Estimated by a model fitted to DFT

- C2/c Cu6Sn5(001) on C2/m NbAs2(001): surrogate r2SCAN+rVV10 interfacial work of separation 2.19 J/m²
- CuPd(110) on TiO2-terminated BaTiO3(001): surrogate r2SCAN+rVV10 (remark: this method failed a lab check: a work of adhesion's change between two substrates) interfacial work of separation 1.42 J/m²
- P21/m Pt6Si5(001) on R-3m RbErO2(0001): surrogate r2SCAN+rVV10 (remark: this method failed a lab check: work of separation) interfacial work of separation 0.7 J/m²
- tetragonal Nb3Si2(110) on a zircon-type CaCrO4(101) substrate: surrogate r2SCAN+rVV10 (remark: this method failed a lab check: work of separation) interfacial work of separation 2.83 J/m²
- Ta(110) on MoN(0001): surrogate r2SCAN+rVV10 (remark: this method has passed no lab check, and failed one on pairs that react) interfacial work of separation 5.47 J/m²
- rhombohedral MoS2(0001) on a tetragonal LaOBr(001) substrate: surrogate r2SCAN+rVV10 interfacial work of separation 0.24 J/m²
- Pnma TiB(001) on I4/mcm Ir3Si(110): surrogate r2SCAN+rVV10 interfacial work of separation 5.91 J/m²
- tetragonal MoSi2(110) on a cubic CaS(100) substrate: surrogate r2SCAN+rVV10 (remark: this method failed a lab check: work of separation) interfacial work of separation 1.07 J/m²
- Pm-3m VTc(110) on C2/m MnPS3(001): surrogate r2SCAN+rVV10 (remark: this method failed a lab check: work of separation) interfacial work of separation 2.09 J/m²
- tetragonal Mo2B(211) on a tetragonal LaOCl(001) substrate: surrogate r2SCAN+rVV10 (remark: this method failed a lab check: work of separation) interfacial work of separation 0.8 J/m²
- P63/mmc C(0001) on Pm-3m BaSnO3(110): surrogate r2SCAN+rVV10 (remark: this method failed a lab check: work of separation) interfacial work of separation 0.36 J/m²
- rhombohedral BiAlO3(11-20) on a cubic C(110) substrate: surrogate r2SCAN+rVV10 interfacial work of separation 2.2 J/m²
- I4/mcm Mo2B(211) on R-3m Cs2O(0001): surrogate r2SCAN+rVV10 (remark: this method failed a lab check: work of separation) interfacial work of separation 0.63 J/m²
- tetragonal MnIr(112) on a pyrochlore-type La2Zr2O7(110) substrate: surrogate r2SCAN+rVV10 (remark: this method failed a lab check: work of separation) interfacial work of separation 1.27 J/m²
- cubic Sr3SnO(100) on a tetragonal Ta2B(001) substrate: surrogate r2SCAN+rVV10 interfacial work of separation 1.92 J/m²
- I4/mmm Hf3Te2(001) on Imm2 Cu2GeTe3(010): surrogate r2SCAN+rVV10 interfacial work of separation 0.31 J/m²
- Pm-3m BaMoO3(100) on Immm Rb2PtS2(001): surrogate r2SCAN+rVV10 (remark: this method failed a lab check: work of separation) interfacial work of separation 0.47 J/m²
- Mg(0001) on ScN(001): surrogate r2SCAN+rVV10 (remark: this method failed its lab check) interfacial work of separation 0.97 J/m²
- I41/amd WB(001) on Pm-3m CsPbCl3(110): surrogate r2SCAN+rVV10 (remark: this method failed a lab check: work of separation) interfacial work of separation 0.66 J/m²
- F-43m ZnTe(110) on Fd-3m C(110): surrogate r2SCAN+rVV10 interfacial work of separation 1.53 J/m²
- MAX-phase Ti2GaN(0001) on a tetragonal Ta4N5(100) substrate: surrogate r2SCAN+rVV10 interfacial work of separation 4.2 J/m²
- P63/mmc Zr3Al3C5(0001) on P213 RhSi(111): surrogate r2SCAN+rVV10 interfacial work of separation 3.53 J/m²
- bct In(101) on a cubic SrF2(110) substrate: surrogate r2SCAN+rVV10 (remark: this method failed a lab check: work of separation) interfacial work of separation 0.36 J/m²
- Fd-3m ZrMo2(110) on Fm-3m K2O(110): surrogate r2SCAN+rVV10 (remark: this method failed a lab check: work of separation) interfacial work of separation 2.17 J/m²
- hexagonal Nd(0001) on an orthorhombic Pd2B(010) substrate: surrogate r2SCAN+rVV10 interfacial work of separation 3.16 J/m²
- rhombohedral CsICl2(10-11) on a cubic ZnTe(110) substrate: surrogate r2SCAN+rVV10 interfacial work of separation 0.53 J/m²
- P4/mmm CoPt(001) on I4/mcm Mo5Si3(100): surrogate r2SCAN+rVV10 interfacial work of separation 4.87 J/m²
- orthorhombic Mo2C(101) on a rhombohedral MoB2(10-11) substrate: surrogate r2SCAN+rVV10 interfacial work of separation 5.25 J/m²
- Ni(001) on MoSi2(001): surrogate r2SCAN+rVV10 (remark: this method has passed no lab check, and failed one on pairs that react) interfacial work of separation 4.94 J/m²
- Fd-3m HfW2(110) on F-43m LuNiSb(110): surrogate r2SCAN+rVV10 (remark: this method failed a lab check: work of separation) interfacial work of separation 3.4 J/m²
- hexagonal Ti(10-10) on an orthorhombic GeSe(100) substrate: surrogate r2SCAN+rVV10 (remark: this method failed a lab check: work of separation) interfacial work of separation 2.89 J/m²
- orthorhombic Cr3C2(100) on an orthorhombic CoGe2(111) substrate: surrogate r2SCAN+rVV10 interfacial work of separation 3.7 J/m²